ML-r²SCAN gives Ba6CaZrAl6O18 (R-3) an αel of 51.9 Å³ per formula unit. ML-r²SCAN predicts that Pt3NiGe6Te6 (R-3) has an abs((N_↑ − N_↓)/(N_↑ + N_↓)) at EF of 12.9 %. ML-r²SCAN predicts that TmFeIn2 (Cmcm) (remark: probably metallic, and in good metals electrons carry most of the heat) has a theoretical minimum κL of 0.547 W/(m·K). ML-r²SCAN gives Li6V5Cd8Sn2S22 (Pc) a θ_Debye of 254 K.